Compound & Symmetry & Method & Remark & Result \\
\hline
glassy SiTiON (23 at.% Si, 14.1 at.% Ti, 40.3 at.% O and 22.6 at.% N) & - & ML-r²SCAN & a learned potential made the glass & estimated electronic band gap taking tail states into account 1.9 eV \\
Li3ScAc2Se6 & C2/m & ML-r2SCAN+rVV10 & - & effective mass of a hole (m*$_{h}$) 0.8 m_e \\
glassy S-As (9 at.% As, balance S) & - & ML-r2SCAN+D3 & a learned potential made the glass & ΔE$_{form}$ 0.0 eV/atom \\
amorphous As87Al8Ta5 oxide & - & ML-HSE06 & a learned potential made the glass & estimated electronic band gap taking tail states into account 4.5 eV \\
RhIn on InGaP2(110) & - & ML-r²SCAN & - & areal energy density of the interface 0.6 J/m2 \\
CaV$_{3}$O$_{5}$ & Cmcm, orthorhombic & ML-r2SCAN+rVV10 & - & modulus of elasticity in shear 96 GPa \\
Hf2Ni3Si4 & Cmce & ML-r²SCAN & - & modulus of elasticity in shear 101 GPa \\
Ca$_{3}$Zn$_{8}$Ag$_{4}$Hg$_{3}$O$_{16}$ & P$\bar{1}$, triclinic & ML-HSE06 & - & electronic dielectric constant 4.4 \\